None of the values below was calculated or measured; each is a machine-learned estimate of what the named method would yield. Some random noise has been added.

The ML-r2SCAN value of the interfacial segregation energy (energy at the preferred interface site, taking the semiconductor interior as zero) for S on the Si sublattice at the LaGe/Si(111) interface (remark: an idealized interface) is about -3.86 eV.
Note that the ML-r2SCAN segregation energy per atom (most stable interface position minus a position inside the semiconductor) for Sn on the Si sublattice at the IrSi/Si(110) interface (remark: an idealized interface) is about -0.78 eV.
The interfacial dopant segregation energy that ML-r2SCAN assigns to the Sc_i defect placed at the RhSi-on-Ge(110) interface (remark: an idealized interface) is about -2.8 eV.
The segregation energy (final minus initial energy as the dopant leaves the semiconductor interior for the best interface site) obtained with ML-r2SCAN for the Ru_i defect at the Si(111) face beneath a layer of Lu3Si5 (remark: an idealized interface) is about -2.10 eV.
This section concerns the S_Si substitutional defect at the buried interface of amorphous Zr0.6Tm0.4O1.54N0.17-covered Si(001) (remark: an idealized interface; a learned potential made the glass), whose minimum segregation energy (interface minus semiconductor interior, at the most favourable site) in ML-r2SCAN is -1.9 eV.
Property: interface segregation energy (lowest-energy interface site minus semiconductor bulk site); system: the Ru interstitial at the buried interface of Ti-covered Si(001) (remark: an idealized interface); ML-r2SCAN value: -2.5 eV.
The table lists the ML-r2SCAN solute segregation energy (energy with the dopant at its preferred interface site less that with it in the semiconductor) for one B atom in place of a host Si atom at the Si(110) face beneath a layer of PtAl2 (relaxed from COD 9009032) (remark: an idealized interface) as -0.72 eV.
The ML-r2SCAN prediction for the best-site segregation energy (interface minus semiconductor interior) of interstitial Pd at the boundary between Si(001) and a film of Y2Au (relaxed from COD 2018284) (remark: an idealized interface) is -2.44 eV.
